Predictions of a model fitted to DFT for known or invented materials (not calculations):

Crystal  Functional  Remark  Effective work function [eV]
V3Ni/a-ZrO2 gate stack  ML-DFT (r2SCAN)  a learned potential made the glass; this method failed a lab check  4.03